# ML estimates (not simulated directly)

Crystal; Symmetry; Case; Functional; Result
BaIn4Sn3; P4/mmm; (103) surface; an ML model of the study of adsorption in HSE06+D4 (starting from r2SCAN's structures); adsorption energy of S by HSE06+D4 -0.96 eV
CuAl7; Fm-3m; (110) surface; ML-r²SCAN; adsorption energy of H2O by r2SCAN -0.60 eV
NiGe2; P6_222; (11-21) surface; an ML model of the study of adsorption in HSE06 (starting from r2SCAN's structures); adsorption energy of F by HSE06 -0.37 eV
ScRhTe; F-43m; (110) surface; ML-RPBE; adsorption energy of H by RPBE -0.20 eV
Zr4Co2C; Fd-3m; (111) surface; an ML model of the study of adsorption in HSE06+D4 (starting from r2SCAN's structures); adsorption energy of H by HSE06+D4 -1.32 eV
Ti2Cr3Ge4; Pnma; (101) surface; ML-RPBE; adsorption energy of N by RPBE -1.18 eV
Al6ZnCu2Ni4; I4/mmm; (001) surface; an ML model of the study of adsorption in HSE06 (starting from r2SCAN's structures); adsorption energy of H by HSE06 -0.12 eV
Mo3CoB3; Cmcm; (130) surface; ML-r²SCAN; adsorption energy of H by r2SCAN -0.99 eV
Y2VGa4Co3; C2/m; (001) surface; ML-RPBE; adsorption energy of C by RPBE 2.20 eV
HfPd2Zn; I4/mmm; (001) surface; ML-RPBE; adsorption energy of O by RPBE -1.04 eV
MnFeZnGa; I-4m2; (110) surface; an ML model of the study of adsorption in HSE06+D4 (starting from r2SCAN's structures); adsorption energy of H by HSE06+D4 -0.50 eV
CaPd2In; Pnma; (210) surface; an ML model of the study of adsorption in HSE06+D4 (starting from r2SCAN+rVV10's structures); adsorption energy of S by HSE06+D4 -1.82 eV
Ba2B; P-3m1; (0001) surface; ML-RPBE; adsorption energy of CH3 by RPBE 0.47 eV
CuAl2Sn2P5; C2; (132) surface; ML-r²SCAN; adsorption energy of F by r2SCAN -1.23 eV
Ca9Mg4Rh2Se16; P-1; (012) surface; ML-RPBE; adsorption energy of C by RPBE 3.76 eV
La2Si2O7; C2/m; (131) surface; an ML model of the study of adsorption in HSE06+D4 (starting from r2SCAN+rVV10's structures); adsorption energy of O by HSE06+D4 2.59 eV